Estimates for ideal, clean interfaces

compound	method	remark	work of separation per unit area [J m⁻²]
Cmcm TaB(010) on P-3m1 MgCl2(0001)	ML-predicted r²SCAN+rVV10	this method failed a lab check: work of separation	0.57
cubic K(111) grown on hexagonal Ti2InN(0001)	ML-predicted r²SCAN+rVV10	-	1.04
hexagonal LiPd(0001) grown on rhombohedral ZnTiO3(10-14)	ML-predicted r²SCAN+rVV10	this method failed a lab check: work of separation	2.07
cubic Pd(111) grown on rhombohedral NaInSe2(11-20)	ML-predicted r²SCAN+rVV10	this method failed a lab check: work of separation	1.71
orthorhombic Sc2S3(001) grown on cubic ScAuSn(110)	ML-predicted r²SCAN+rVV10	-	1.08
Pnma Sn2S3(101) on Fd-3m Si(110)	ML-predicted r²SCAN+rVV10	-	0.92
hexagonal TaB2(0001) grown on orthorhombic LaGaO3(100)	ML-predicted r²SCAN+rVV10	this method failed a lab check: work of separation	2.92
hexagonal Co(0001) grown on monoclinic CuAl(001)	ML-predicted r²SCAN+rVV10	-	3.36